# Predictions of a model fitted to DFT for real and hypothetical materials

Ca2NpO5 [C2/c, monoclinic] was studied in ML-r2SCAN, where its formation energy per atom equals -3.30 eV atom⁻¹. Within ML-r2SCAN, RbSr(BH4)3 [Pna21, orthorhombic] is found to have a formation energy per atom of -0.42 eV atom⁻¹.